Estimated by a model fitted to DFT

bixbyite yttrium oxide [Ia-3], vacancy-mediated Li diffusion on the Y sublattice, q = -5 / estimated r²SCAN / migration barrier: 1.99 eV
SrTiO3 [I4/mcm], I migration by the interstitial mechanism, tetragonal, charge -1 / estimated r²SCAN / migration barrier: 1.25 eV
GaP [F-43m], Hf migration by the interstitial mechanism, zinc-blende, charge +2 / ML-HSE06 / migration barrier: 1.82 eV
rhombohedral yttrium oxyfluoride [R-3m], interstitial Se (Seᵢ) diffusion, q = +2 / ML-estimated r²SCAN / migration barrier: 1.51 eV